# Predictions of a model fitted to DFT for known or invented materials (not simulated directly)

Rb3Na3As2P4Pb6 (P3m1, No. 156) was studied in ML-r²SCAN+SOC, where its valence spin splitting equals 51.5 meV.